Approximate values from a learned model for materials that may not exist (not first-principles results).

[ML-r2SCAN+rVV10 shifted to the HSE06 gap] N12H11ClO4S (#2): photovoltaic efficiency limit of a 0.5 μm film from direct optical transitions = 0.0 %
[ML-r2SCAN+U shifted to the HSE06 gap] Ca2Fe(CrO3)2 (C2/m): photovoltaic efficiency limit of a 0.5 μm film from direct optical transitions = 2.2 %